Predictions of a model fitted to DFT for known or invented materials (not calculations)

ML-r2SCAN+rVV10 predicts that SrBiH6 (#166) has a ΔHf of -0.17 eV atom⁻¹.

ML-r2SCAN+rVV10, quasi-harmonic to first order predicts that NdIn3Ni6O12 (#2) has a direction-averaged linear expansion coefficient αL(300 K) computed with the r2SCAN functional of 8.6 ×10⁻⁶ K⁻¹.

an ML model of a dielectric-dependent hybrid + SOC predicts that the junction between Ba0.5Pb0.5TiO3 and strontium stannate on PbHfO3(001) (remark: this method failed a lab check) has an Ec(SrSnO3) - Ec(Ba0.5Pb0.5TiO3) of 0.11 eV.

ML-r2SCAN+rVV10 gives palladium(001) on top of delafossite-type PtCoO2(01−12) (remark: this method failed a lab check) a work of interfacial separation per unit area of 2.38 J/m2.

ML-r²SCAN predicts that a film of tetraberyllium boride on F-terminated diamond(111) has an interfacial energy of -4.51 J/m2.

ML-r2SCAN+rVV10 predicts that amorphous Sb40Si27Te23Se10 (remark: a learned potential made the glass) has a ΔE_form of 0.05 eV atom⁻¹.

ML-r2SCAN+rVV10 gives a dilute N solute in phosphorus (P) (#166) a solution energy relative to the elemental solute of 0.90 eV.

ML-r²SCAN predicts that a neutral vacant Ir site (VIr) in Ti2IrB2 (#58) (Ir-rich conditions) has a defect formation enthalpy ΔHf of 3.04 eV.